Q: What does ML-r²SCAN+rVV10 give for Ba(110) on WSi2(101) (molybdenum disilicide structure) (remark: this method failed a lab check)?
A: The contact angle θ is 0 deg.